## amorphous Ta$_{0.88}$Ba$_{0.12}$O$_x$
ML-r2SCAN+rVV10 results
remark: a learned potential made the glass
ΔE$_f$: -3.09 eV per atom

## amorphous Si$_{0.59}$Ca$_{0.33}$Ga$_{0.08}$O$_{1.63}$
ML-r2SCAN+rVV10 results
remark: a learned potential made the glass
ΔE$_f$: -3.05 eV per atom

## amorphous Ta$_{0.61}$Si$_{0.22}$Y$_{0.17}$O$_{2.22}$
ML-r2SCAN+rVV10 results
remark: a learned potential made the glass
ΔE$_f$: -3.14 eV per atom

## amorphous Se$_{0.7}$Te$_{0.24}$Ge$_{0.06}$
ML-r2SCAN+rVV10 results
remark: a learned potential made the glass
ΔE$_f$: 0.04 eV per atom

## amorphous C92Ta8 at 3.186 g/cm³
ML-r2SCAN+rVV10 results
remark: a learned potential made the glass
ΔE$_f$: 0.57 eV per atom

## amorphous Mo38Ni30Cu21Fe11
ML-r²SCAN results
remark: a learned potential made the glass
ΔE$_f$: 0.22 eV per atom

## amorphous La$_{0.79}$N$_{0.18}$Mn$_{0.03}$ (ρ = 2.630 g/cm³)
ML-r2SCAN+rVV10 results
remark: a learned potential made the glass
ΔE$_f$: -0.30 eV per atom

## amorphous Se$_{0.54}$Te$_{0.36}$As$_{0.1}$
ML-r2SCAN+rVV10 results
remark: a learned potential made the glass
ΔE$_f$: 0.08 eV per atom

## amorphous hafnium lanthanum oxynitride (Hf$_{0.82}$La$_{0.18}$O$_{1.163}$N$_{0.498}$)
ML-r2SCAN+rVV10 results
remark: a learned potential made the glass
ΔE$_f$: -3.12 eV per atom

## amorphous Se$_{0.77}$Zr$_{0.09}$Te$_{0.08}$In$_{0.06}$
ML-r2SCAN+rVV10 results
remark: a learned potential made the glass
ΔE$_f$: -0.24 eV per atom

## amorphous Fe58B30Si12 oxynitride with 41% N
ML-r2SCAN+rVV10 results
remark: a learned potential made the glass
ΔE$_f$: -1.54 eV per atom

## amorphous Fe64Zr36 oxynitride with 46% N
ML-r2SCAN+rVV10 results
remark: a learned potential made the glass
ΔE$_f$: -1.77 eV per atom

## melt-quenched amorphous Ge65Sb14Se5S16 (at.%)
ML-r2SCAN+rVV10 results
remark: a learned potential made the glass
ΔE$_f$: 0.06 eV per atom

## amorphous Zr$_{0.45}$Al$_{0.38}$Sc$_{0.17}$O$_{1.72}$
ML-r2SCAN+rVV10 results
remark: a learned potential made the glass
ΔE$_f$: -3.53 eV per atom

## amorphous Ge$_{0.77}$Al$_{0.16}$Si$_{0.07}$O$_x$
ML-r2SCAN+rVV10 results
remark: a learned potential made the glass
ΔE$_f$: -2.00 eV per atom

## amorphous silicon hafnium oxynitride (Si$_{0.67}$Hf$_{0.33}$O$_{0.478}$N$_{1.015}$)
ML-r2SCAN+rVV10 results
remark: a learned potential made the glass
ΔE$_f$: -1.84 eV per atom

## amorphous Fe69Co7B16Si8
ML-r²SCAN results
remark: a learned potential made the glass
ΔE$_f$: -0.02 eV per atom

## amorphous TeHfO$_x$ (Te:Hf = 83:17)
ML-r2SCAN+rVV10 results
remark: a learned potential made the glass
ΔE$_f$: -1.53 eV per atom

## amorphous Si73Zr27 oxynitride with 48% N
ML-r2SCAN+rVV10 results
remark: a learned potential made the glass
ΔE$_f$: -2.14 eV per atom

## amorphous Se$_{0.48}$Ga$_{0.32}$Sb$_{0.2}$
ML-r2SCAN+rVV10 results
remark: a learned potential made the glass
ΔE$_f$: -0.41 eV per atom

## amorphous silicon yttrium zirconium oxynitride (Si$_{0.42}$Y$_{0.41}$Zr$_{0.17}$O$_{0.718}$N$_{0.718}$)
ML-r2SCAN+rVV10 results
remark: a learned potential made the glass
ΔE$_f$: -2.48 eV per atom

## amorphous Hf95B5 oxynitride with 87% N
ML-r2SCAN+rVV10 results
remark: a learned potential made the glass
ΔE$_f$: -2.01 eV per atom

## amorphous La59Hf26Zn15 oxide
ML-r2SCAN+rVV10 results
remark: a learned potential made the glass
ΔE$_f$: -3.49 eV per atom

## amorphous Al$_{0.49}$Ba$_{0.25}$Hf$_{0.17}$Ca$_{0.09}$O$_{1.42}$
ML-r2SCAN+rVV10 results
remark: a learned potential made the glass
ΔE$_f$: -3.35 eV per atom

## amorphous Sb$_{0.77}$In$_{0.12}$Ge$_{0.11}$
ML-r2SCAN+rVV10 results
remark: a learned potential made the glass
ΔE$_f$: 0.08 eV per atom

## amorphous As21Ge12S8Te59
ML-r2SCAN+rVV10 results
remark: a learned potential made the glass
ΔE$_f$: 0.07 eV per atom

## amorphous Zr$_{0.67}$W$_{0.23}$Si$_{0.1}$
ML-r²SCAN results
remark: a learned potential made the glass
ΔE$_f$: 0.00 eV per atom

## amorphous B$_{0.46}$Ta$_{0.36}$Ti$_{0.18}$ (ρ = 2.492 g/cm³)
ML-r2SCAN+rVV10 results
remark: a learned potential made the glass
ΔE$_f$: -0.24 eV per atom

## amorphous Si$_{0.58}$Zr$_{0.26}$Hf$_{0.16}$O$_x$
ML-r2SCAN+rVV10 results
remark: a learned potential made the glass
ΔE$_f$: -3.23 eV per atom

## amorphous GaAlO$_x$ (Ga:Al = 83:17)
ML-r2SCAN+rVV10 results
remark: a learned potential made the glass
ΔE$_f$: -2.21 eV per atom

## amorphous aluminum hafnium oxynitride (Al$_{0.91}$Hf$_{0.09}$O$_{0.618}$N$_{0.618}$)
ML-r2SCAN+rVV10 results
remark: a learned potential made the glass
ΔE$_f$: -2.27 eV per atom

## amorphous Nb$_{0.51}$La$_{0.37}$Y$_{0.12}$O$_{2.01}$
ML-r2SCAN+rVV10 results
remark: a learned potential made the glass
ΔE$_f$: -3.35 eV per atom